Surrogate-model predictions

[ML-estimated r2SCAN+rVV10] Cmcm NiB(111) on I41/amd YSi2(001): work of separation = 2.23 J/m²
[ML-estimated r2SCAN+rVV10] GaAs(100) on top of IrP3(100): work of separation = 1.73 J/m²
[ML-estimated r2SCAN+rVV10] C2/m Ni3Sn4(20-1) on P63/mmc PtSn(10-11): work of separation = 2.33 J/m²
[ML-estimated r2SCAN+rVV10] Ta(110) on top of Gd3BiO3(100) (remark: this method failed a lab check: work of separation): work of separation = 2.83 J/m²